Approximate values: calculated results with some random noise added.

We report the approximate r2SCAN+rVV10 with HSE06 band edges Schottky barrier height for electrons for a PdGe(011)/RbDyO<sub>2</sub>(0001) Schottky contact (remark: this method failed a lab check: a barrier's change between two metals on one substrate; 4f levels left out) as 4.05 eV.
For 1L ZrS<sub>2</sub> contacted by Ta(111) (remark: the sheet didn't stay whole), approximate r2SCAN+rVV10 gives the energy per unit area to separate the interface into unrelaxed slabs as about 3.0 J m⁻².
In the approximate HSE06 description of the complex formed by the H interstitial and an Y substitutional on Ca in fluorite CaF<sub>2</sub>, the metastable (1+/0) level relative to the valence band maximum is 5.0 eV.
Question: For RuS<sub>2</sub>(100)/tetragonal PbTiO<sub>3</sub>(100), what is the CBO (film relative to the substrate) in approximate r2SCAN+rVV10 with HSE06 band edges? Answer: about -1.7 eV.
Question: For the Fe-for-Ga or Fe-for-In substitution at the heterointerface of In<sub>0.5</sub>Ga<sub>0.5</sub>P on (001)-oriented GaAs (1.56×10¹⁴/cm²), what is the impurity transfer energy from bulk GaAs to bulk In<sub>0.5</sub>Ga<sub>0.5</sub>P in approximate r2SCAN? Answer: -0.2 eV.
Result for Na migration by the interstitial mechanism in ZnSe (F-43m, zinc-blende, charge +1), approximate r2SCAN level, 3D migration barrier: about 0.64 eV.
System: Ge on Si's site next to a vacancy of Si in diamond cubic Si (Fd-3m); functional: approximate r2SCAN; association energy (positive means attraction) for Ge<sub>Si</sub>[0] + V<sub>Si</sub>[0] -> (Ge<sub>Si</sub>-V<sub>Si</sub>)[0]: about 0.21 eV.
When the complex formed by the Na interstitial and a Sn substitutional on Si in alpha-quartz SiO<sub>2</sub> (P3<sub>2</sub>21) is treated with approximate PBE0, the association energy (positive means attraction) for Sn<sub>Si</sub>[0] + Na<sub>i</sub>[1+] -> (Sn<sub>Si</sub>-Na<sub>i</sub>)[1+] is 0.00 eV.
For a system consisting of P migration by the vacancy mechanism in NiSi2 (Fm-3m, fluorite-type, on Si's site, paired with a vacancy of Si), the approximate r2SCAN energy at the top of the highest solute-atom jump is 0.87 eV.
Note on vacancy-assisted diffusion of substitutional Ga on Cu sites in Cu (Fm-3m, fcc): 3D migration barrier with approximate r2SCAN is 0.88 eV.
Question: For the complex formed by a P vacancy and an O substitutional on P in cubic GaP (remark: the host may rearrange around O_P–v_P(+2); O_P–v_P can rearrange into a lower defect), what is the metastable (2+/1+) level's depth below the conduction band minimum in approximate HSE06? Answer: about 0.80 eV.
Checked the approximate r2SCAN association energy (positive means attraction) for La<sub>Hf</sub>[1-] + N<sub>O</sub>[3+] -> (La<sub>Hf</sub>-N<sub>O</sub>)[2+] for the complex formed by a N substitutional on O and a La substitutional on Hf in monoclinic HfO<sub>2</sub> (remark: La_Hf–N_O(+2) has rearranged away from the named sites; the host may rearrange around La_Hf–N_O(+2); the host may rearrange around N_O(+3)) and got about 1.56 eV.
If approximate r2SCAN (VASP, relaxed) is used for Se for Ge in plane 2 (site 3, with 1 Ti and 4 Ge as neighbours) at a contact of amorphous Ti0.50Ge0.50 on Ge, sample 1, the resulting segregation energy relative to the bulk is -1.7 eV.
In the case of the complex formed by a Zr substitutional on La and a Hf substitutional on La in A-La<sub>2</sub>O<sub>3</sub> (remark: a level of Hf_La(0) may be missing; a level of Zr_La(0) may be missing), the association energy (positive means attraction) for neutral defects from approximate HSE06 is 1.17 eV.
